{"compound": "Sc₅Bi₉As₆", "space_group": "Imm2", "method": "ML-DFT-r2SCAN", "reflectance (550 nm) [%]": 59.4}
{"compound": "Sc₂TeSe₂", "space_group": "Immm", "system": "substitutional indium impurity at the scandium site (In_Sc), in the growth regime where the defect forms most readily", "method": "ML-r2SCAN+rVV10 with HSE06 band edges", "remark": "further charges may be stable", "formation energy with Fermi level at valence band top (charge +1) [eV]": 0.99}